Machine-learning estimates, not calculations

crystal, symmetry, case, method, remark, result
diamond cubic Si, Fd-3m, 1NN complex of Fe at an interstitial site with one P atom in place of a host Si atom, ML-estimated HSE06, shallow levels aren't counted, +2/+1 ionization level above the VBM 0.28 eV
4H-SiC, -, nearest-neighbour configuration of the F_C substitutional defect and the Ga-on-C substitution, ML-HSE06, shallow levels aren't counted, ε(+2/+1) referenced to the valence band edge 1.31 eV
wurtzite AlN, -, one K atom in place of a host Al atom immediately neighbouring the Li-on-Al substitution, ML-predicted HSE06, shallow levels aren't counted, thermodynamic charge transition level (-1/-2) from the valence band 2.23 eV
monoclinic HfO2, P21/c, S at a site normally held by O as a nearest neighbour of Ag substituting for Hf, ML-estimated HSE06, shallow levels aren't counted, ε(+3/+1) − E_V 1.62 eV
diamond, -, In atom occupying a C site paired with P substituting for C, surrogate HSE06, shallow levels aren't counted, thermodynamic 0/-2 level above the valence band 5.27 eV
HfZrO4, Pc, "nearest-neighbor pair of S in place of one O atom and La in place of one Zr atom, an ordered alloy", surrogate HSE06, shallow levels aren't counted, +3/+1 level relative to the VBM 1.7 eV
alpha-Al2O3, -, F on O's site next to interstitial Cu, estimated HSE06, shallow levels aren't counted, ε(0/-2) referenced to the valence band edge 7.57 eV
α-quartz SiO2, -, Ge_Si-Te_O pair, surrogate HSE06, shallow levels aren't counted, ε(+1/0) − E_V 1.96 eV
wurtzite GaN, -, manganese on the gallium site beside hafnium replacing a gallium atom, estimated HSE06, shallow levels aren't counted, +1/0 charge-state transition energy above the VBM 1.2 eV
zinc-blende GaAs, -, complex of substitutional Sr on the Ga sublattice and the Ga vacancy, ML-HSE06, shallow levels aren't counted, -2/-3 level relative to the VBM 0.92 eV
hexagonal La2O3, -, Y_La substitution paired with a Cu atom at an interstitial site, ML-predicted HSE06, shallow levels aren't counted, transition level above valence band (+3/+2) 0.54 eV
monoclinic ZrO2, -, "Sc_Zr substitution paired with an extra, interstitial carbon atom", ML-HSE06, shallow levels aren't counted, location of ε(-1/-2) above the valence band edge 3.88 eV